Properties predicted by machine learning (not simulated directly)

Pd3GeO8 (space group R-3m) by ML-DFT-r2SCAN (remark: without LO-TO splitting) → highest-frequency Γ mode without LO–TO splitting 620 cm-1
AlLaO3 (space group Pcca) by ML-DFT-r2SCAN (remark: without LO-TO splitting) → highest-frequency Γ mode without LO–TO splitting 868 cm-1
Mg3NbFeNiO8 (space group C2) by ML-r2SCAN+U (remark: without LO-TO splitting) → highest-frequency Γ mode without LO–TO splitting 732 cm-1
Ba2B4Se13 (space group P21/c) by ML-r2SCAN+rVV10 (remark: without LO-TO splitting) → highest-frequency Γ mode without LO–TO splitting 663 cm-1
Mg3SSe5Zn3 (space group P-4) by ML-r2SCAN+rVV10 (remark: without LO-TO splitting) → highest-frequency Γ mode without LO–TO splitting 331 cm-1
BaCaFe4O8 (space group P312) by ML-r2SCAN+U (remark: without LO-TO splitting) → highest-frequency Γ mode without LO–TO splitting 787 cm-1
NaFeGe2O6 (space group C2/c) by ML-r2SCAN+U (remark: without LO-TO splitting) → highest-frequency Γ mode without LO–TO splitting 897 cm-1
Al6Hf6N (space group Fd-3m) by ML-DFT-r2SCAN (remark: without LO-TO splitting) → highest-frequency Γ mode without LO–TO splitting 522 cm-1